Estimated by a model fitted to DFT

Compound & Symmetry & System & Functional & Result \\
\hline
3C-SiC & - & vacancy-mediated Mo_C (V_C partner) carrying total charge +2 & surrogate HSE06 & rate-limiting migration barrier 5.78 eV \\
wurtzite GaN & - & interstitial Ru atoms with charge +4 & ML-estimated r2SCAN & rate-limiting migration barrier 1.94 eV \\
TaN & P-6m2 & Mn_N with a neighbouring V_N, WC-type & ML-r2SCAN & migration energy 4.59 eV \\
HfO2 & Pca21 & Mn migration by the interstitial mechanism, polar orthorhombic, charge +2 & ML-predicted HSE06 & migration barrier 2.89 eV \\
Si & Fd-3m & interstitial As diffusion, diamond-cubic, charge 0 & ML-predicted r2SCAN & hopping barrier for long-range diffusion 0.3 eV \\
GaP & F-43m & Co atom at an interstitial site carrying total charge 0, zinc-blende & estimated r2SCAN & long-range migration barrier 0.39 eV \\
Al2O3 & C2/m & As migration by the interstitial mechanism, θ-phase, charge +3 & surrogate HSE06 & migration barrier 1.14 eV \\
rock-salt MgO & - & interstitial Cd [+2] & ML-HSE06 & kinetic barrier to long-range diffusion 0.95 eV \\
HfSiO4 & I41/amd & As in interstitial configuration, q = +5, zircon-type & surrogate HSE06 & hopping barrier for long-range diffusion 1.53 eV \\
WS2 & - & interstitial Ge atoms carrying total charge +4, bulk 2H & ML-r2SCAN & kinetic barrier to long-range diffusion 1.44 eV \\
Si2N2O & Cmc21 & mobile interstitial Mn in charge state +2, orthorhombic & ML-estimated HSE06 & long-range migration barrier 0.37 eV \\
GaSb & F-43m & vacancy-mediated Ni diffusion, zinc-blende, on Ga's site, paired with a vacancy of Ga, charge +2 & ML-estimated r2SCAN & energy barrier for diffusion (excluding formation) 1.58 eV \\
GaAs & F-43m & interstitial Sc atom [+3], zinc-blende & estimated r2SCAN & migration barrier 1.62 eV \\
GeO2 & P42/mnm & sulfur migration by the interstitial mechanism, rutile, charge -2 & ML-predicted r2SCAN & diffusion barrier 0.62 eV \\
germanium & - & Re interstitial in the +3 charge state & surrogate HSE06 & diffusion barrier 1.26 eV \\
SnO2 & - & mobile interstitial N carrying total charge -1, rutile & surrogate r2SCAN & migration barrier 1.52 eV \\
ZrO2 & - & vacancy-assisted Si on Zr sites (with V_Zr) [-4], tetragonal & ML-HSE06 & migration barrier 3.31 eV \\
garnet Y3Al5O12 & - & I(O) diffusing via V(O) in charge state +1 & ML-estimated r2SCAN & migration barrier 3.87 eV \\
ZnO & P63mc & I in interstitial configuration with charge +1, wurtzite & ML-estimated r2SCAN & energy barrier for diffusion (excluding formation) 0.7 eV \\
BAs & F-43m & -4 state of B-site Hf with an adjacent B vacancy, zinc-blende & surrogate HSE06 & kinetic barrier to long-range diffusion 3.79 eV \\
YF3 & Pnma & Sn atom at an interstitial site carrying total charge 0, orthorhombic & ML-predicted r2SCAN & migration enthalpy 0.74 eV \\
bixbyite In2O3 & - & P_i in the -1 charge state & ML-predicted r2SCAN & kinetic barrier to long-range diffusion 1.7 eV \\
CaF2 & Fm-3m & vanadium migration by the interstitial mechanism, fluorite-type, charge +2 & estimated r²SCAN & migration barrier 2.35 eV \\
Nb & - & K_Nb–V_Nb complex, bcc & ML-estimated r2SCAN & kinetic barrier to long-range diffusion 1.45 eV \\
AlAs & F-43m & diffusing Ru interstitials in charge state 0, zinc-blende & ML-estimated HSE06 & diffusion barrier 1.05 eV \\
rutile TiO2 & - & Fe atom at an interstitial site [+3] & ML-HSE06 & hopping barrier for long-range diffusion 1.06 eV \\
rhombohedral YOF & - & As interstitial with charge -1 & estimated HSE06 & rate-limiting migration barrier 1.21 eV \\
bulk 2H-MoS2 & - & interstitial Al with charge +3 & estimated HSE06 & migration barrier 1.19 eV \\
TiSi2 & - & As_Ti-V_Ti pair, C54 & estimated r2SCAN & activation energy for migration 3.75 eV \\
tetragonal SrTiO3 & - & -1 state of As on the O site paired with a O vacancy & surrogate HSE06 & migration energy 2.4 eV \\
α-quartz SiO2 & - & N(O) diffusing via V(O) in the +3 charge state & ML-r2SCAN & diffusion barrier 3.41 eV \\
LaAlO3 & R-3c & diffusing S interstitials carrying total charge +2, rhombohedral & surrogate HSE06 & activation energy for migration 1.66 eV \\